Estimates, from a fitted model

# ML-estimated thermal conductivity [W/mK]; ML-estimated enthalpy of formation from the elements [eV per atom]; ML-estimated modulus of rigidity [gigapascals]
Sc2CO5, 6.5, -3.07, 59
As1 Ge1 P1 Zn1, 9.7, -0.25, 46
P4 Pt1 Si3, 10.3, -0.45, 69
Hf1 Mn1 Sb1, 9.2, -0.51, 56
Ag2 O2 Zn1, 1.72, -0.75, 22
La1 Mg3 P3, 3.38, -1.06, 39
Si2NiO5, 6.4, -2.65, 72
As1 O6 Ti1 Y1, 4.68, -2.84, 72
FeGe2HO6, 5.4, -1.72, 47
Cs1 I3 Na2, 0.67, -1.58, 6.8
Li2 O6 W1 Zr1, 3.40, -2.77, 70
CuBiSe₀.₉S₀.₁O, 0.84, -0.73, 33
As1 N1 Sn1 Zn1, 4.89, -0.13, 43
CaMg₁.₉₇Be₀.₀₃Bi₂ (P3̄m1), 3.00, -0.62, 25
CeFe4P4.08Ga7.92, 2.71, -0.52, 71
C3 K3 O9 Y1, 1.59, -2.27, 21